Approximate values from a learned model

## Ca5SrO6 (space group C2/m, #12)
ML-r2SCAN results
electronic part of the relative permittivity at the r²SCAN level: 3.50

## Nb4SnC2Te (space group P-6m2)
ML-r2SCAN results
estimated bandgap: 0.00 eV

## Zn3V2MnTi3N9 (space group R3m, #160)
ML-r2SCAN results
shear modulus of elasticity: 115 GPa

## MnSr5Cl12 (space group C2/m, #12)
ML-r²SCAN+U+rVV10 results
estimated bandgap: 4.71 eV

## Na5AlS4 (space group P21/m)
ML-r2SCAN results
estimated bandgap: 3.37 eV

## InZr4Ge7 (space group R32, #155)
ML-r2SCAN results
estimated bandgap: 0.00 eV

## ordered CdSe0.75S0.25 (space group P63mc, #186), N replacing S
ML-r²SCAN+rVV10 with HSE06 band edges results
remark: further charges may be stable
E(0/-) - E_VBM: 0.30 eV

## TlLi2SbCl6 (space group R-3, #148)
ML-r²SCAN+rVV10 results
effective mass (holes): 1.18 m0

## a-GaSiOx (Ga:Si = 68:32)
ML-r²SCAN+rVV10 results
remark: a learned potential made the glass
formation energy: -2.31 eV atom⁻¹

## (001)-oriented Ga2CoN3 surface (space group P-4m2, #115)
ML-r2SCAN results
surface energy γ: 1.78 J/m2

## HfSiN2Br2 (space group Pmm2, #25)
ML-r²SCAN+rVV10 results
electron effective mass m*: 0.55 m0

## TlUO3Cl (space group P21/m)
ML-HSE06 results
estimated bandgap: 3.28 eV

## CdCuAgGeS4 (space group I-4, #82)
ML-HSE06 results
heat of formation: -0.50 eV atom⁻¹

## Tl3KCr4O14 (space group C2/c)
ML-r2SCAN results
heat of formation: -1.77 eV atom⁻¹

## Sn (100) coating on tetragonal zirconia-structured ZrO2 (001)
ML-r²SCAN+rVV10 with HSE06 band edges results
φBn: 1.07 eV

## (011)-oriented orthorhombic gadolinium indate surface, from the bulk band edges
ML-HSE06 results
ionization potential (IP): 6.37 eV